Task: estimate the ML-r2SCAN+rVV10 result for Au1 Fr1 H3 (space group I4/mmm).
Answer: shear modulus 7.2 GPa

Task: estimate the ML-r²SCAN result for Cr13 Mg3 N6 O10 (space group P4/mmm).
Answer: shear modulus 124 GPa

Q: What does ML-r²SCAN give for C4 Mg1 Si4 (space group R-3m)?
A: The shear modulus is 163 GPa.

Task: estimate the ML-r²SCAN result for BaMgO2 (space group P3221).
Answer: shear modulus 40.7 GPa

Q: What does ML-r2SCAN+U give for Ca2 Na1 O6 Pu1 (space group P21/c)?
A: The shear modulus is 42.5 GPa.

Task: estimate the ML-r²SCAN result for B12 Ba1 Ca2 O21 (space group Pm).
Answer: shear modulus 47.6 GPa

Q: What does ML-r²SCAN give for caesium hexafluoroantimonate (space group R-3)?
A: The shear modulus is 6.9 GPa.

Q: What does ML-r²SCAN give for Au6 Ir2 Mo1 (space group P-31m)?
A: The shear modulus is 42.6 GPa.